Within ML-r2SCAN+rVV10, MoS$_{3}$ (molybdenum trisulfide) in Pm, monoclinic is found to have an estimated bandgap of 0.97 eV.
Ac3 Rb4 S8 Sb1 in R-3m, rhombohedral was studied in ML-r2SCAN+rVV10, where its estimated bandgap equals 2.61 eV.
Within ML-r2SCAN+U+rVV10, Fe1 Ga8 H6 O21 Sb3 in C2/m, monoclinic is found to have an estimated bandgap of 2.08 eV.
Within ML-r²SCAN, La6Sc9Re10Ru5 in Fmmm is found to have an estimated bandgap of 0.00 eV.